Estimated by a model fitted to DFT

4H-SiC [P63mc], S substituting for Si as a nearest neighbour of an interstitial Cu atom by ML-HSE06 => binding energy, neutral complex from neutral partners 1.48 eV
diamond, Sn on the C sublattice as a nearest neighbour of a single Na interstitial by surrogate HSE06 => binding energy for E_F pinned at the conduction band's bottom 0.46 eV
wurtzite GaN [P63mc], interstitial F atom directly beside Ag at a site normally held by Ga by surrogate HSE06 => complex binding energy for total charge 0 1.07 eV
α-Al2O3, C on Al's site next to interstitial C by surrogate HSE06 => fixed-charge binding energy (q = +5) 0.86 eV
ferroelectric orthorhombic HfO2, substitutional Y on the Hf sublattice paired with a missing Hf atom by ML-HSE06 => energy released by the reaction Y_Hf(0) + v_Hf(0) → Y_Hf–v_Hf(0) 0.88 eV
zinc-blende InP, complex of niobium in place of one indium atom and phosphorus in place of one indium atom by estimated HSE06 => binding energy with the Fermi level at the conduction band's bottom 0.48 eV
monoclinic ZrO2, complex of one Be atom in an interstitial position and the Sr_Zr substitutional defect at nearest-neighbour separation by ML-HSE06 => binding energy (positive if they attract) (Fermi level at the conduction band's bottom) 0.17 eV
beta-Ga2O3 [C2/m], Lu substituting for Ga next to an O atom at an interstitial site by surrogate HSE06 => binding energy (positive if they attract) (Fermi level at mid-gap) 0.42 eV
α-quartz SiO2, interstitial Li atom adjacent to the O vacancy by ML-estimated HSE06 => binding energy with the Fermi level at the conduction band's bottom 0.85 eV
HfSiO4 [I41/amd], first-neighbour pair formed by Ba at a site normally held by Hf and the Si-on-Hf substitution by surrogate HSE06 => binding energy (attraction positive) for Ba_Hf(-2) + Si_Hf(-2) → Ba_Hf–Si_Hf(-4) -0.78 eV
wurtzite AlN, S on N's site next to interstitial C by ML-predicted HSE06 => stabilization energy of the pair in S_N(+1) + C_i(+2) → S_N–C_i(+3) -1.09 eV
beta-Si3N4, nearest-neighbour pair of a single Y atom replacing Si and one Zr atom in place of a host Si atom by ML-HSE06 => complex binding energy for total charge 0 0.23 eV
bixbyite In2O3 [Ia-3], substitutional S on the O sublattice next to a F atom at an interstitial site by surrogate HSE06 => charge-conserving binding energy for S_O(+4) + F_i(-1) → S_O–F_i(+3) 1.78 eV
Si-I, nearest-neighbor pair of a Cr_i interstitial and a cobalt atom at an interstitial site by surrogate HSE06 => binding energy at E_F = the valence band's top -0.09 eV
diamond-cubic Ge, S_Ge-Na_i complex by ML-HSE06 => binding energy evaluated at the conduction band's bottom 0.68 eV
rutile GeO2, Li_Ge-Sn_Ge complex by ML-HSE06 => complex binding energy, Li_Ge(-3) + Sn_Ge(0) → Li_Ge–Sn_Ge(-3) 0.04 eV
2H-MoS2 [P63/mmc], complex of a beryllium interstitial and interstitial oxygen by estimated HSE06 => binding energy at E_F = mid-gap 0.3 eV
A-type La2O3, Zr-on-La substitution immediately neighbouring the Cl_O substitutional defect by ML-predicted HSE06 => binding energy (attraction positive) for Cl_O(+1) + Zr_La(-1) → Cl_O–Zr_La(0) 0.78 eV
zinc-blende GaAs [F-43m], Cd replacing a Ga atom next to Si in place of one As atom by ML-estimated HSE06 => stabilization energy of the pair in Cd_Ga(-1) + Si_As(-1) → Cd_Ga–Si_As(-2) -0.58 eV